Machine-learning estimates, not calculations

Compound, System, Method, Remark, Result
monoclinic ZrO2, first-neighbour pair formed by the W_Zr substitutional defect and Al substituting for Zr, ML-HSE06, shallow levels aren't counted, +1/0 level relative to the VBM 3.26 eV
zinc-blende InP, C_P substitutional defect and As at a site normally held by In on neighbouring sites, ML-estimated HSE06, -, binding energy for all-neutral constituents 1.49 eV
θ-Al2O3, one Na atom in an interstitial position and Be substituting for Al on neighbouring sites, estimated HSE06, shallow levels aren't counted, transition level above valence band (+1/0) 0.42 eV
diamond, substitutional O on the C site adjacent to Ca occupying one C site, ML-HSE06, -, binding energy of the complex formed via Ca_C(-2) + O_C(0) → Ca_C–O_C(-2) 4.93 eV